Estimated by a model fitted to DFT

At the ML-predicted HSE06 level, a pair made of a S-on-O substitution and a C interstitial defect in baddeleyite-type HfO₂ (remark: shallow levels aren't counted) shows a charge-state transition level (4-/3-) referenced to the VBM of 5.65 eV.
At the estimated HSE06 level, a pair made of a Be-on-Si substitution and a Zn-on-C substitution in 3C-SiC [F4̄3m, #216] (remark: shallow levels aren't counted) shows a charge-state transition level (1-/0) referenced to the VBM of 1.33 eV.